Within ML-HSE06, of the electrons alone, at long wavelengths, HfO$_8$Po$_3$ (Ia$\bar{3}$, cubic) is found to have a n$_{max}$ − n$_{min}$ of 0.000.
Within ML-r2SCAN + SOC, K$_2$SnTe$_4$Zr (Pbcm, orthorhombic) is found to have a SOC-corrected r2SCAN band gap of 0.36 eV.
P3121 BeF2(10-10) on Pm-3m SrTiO3(100) was studied in ML-r2SCAN+rVV10 with HSE06 band edges, where its ΔE$_c$ (BeF$_2$ relative to SrTiO$_3$) equals 4.01 eV.
Within ML-r2SCAN, Al$_2$HgSe$_4$ (I$\bar{4}$, tetragonal) is found to have a pressure coefficient of the band gap dE_g/dP of 60 meV/GPa.
SrNi2Al9 (P6/mmm) was studied in ML-r2SCAN, where its phonon cut-off frequency ν$_{max}$ equals 424 cm-1.
Within ML-r2SCAN, Al$_2$In$_3$Nb (P4/mmm, tetragonal) is found to have an imaginary dielectric function ε$_2$ (interband only) at 0.5 eV of 64.
DyGa$_2$Mg$_2$ (R$\bar{3}$m, rhombohedral) was studied in ML-r2SCAN, where its reflectance at 633 nm equals 57.4 %.
Within ML-HSE06 + SOC, gallium arsenide/Ga$_{0.125}$Al$_{0.875}$P (substrate: Al$_{0.375}$Ga$_{0.625}$P(110)) is found to have an estimated energy gap of Al$_{0.875}$Ga$_{0.125}$P of 2.24 eV.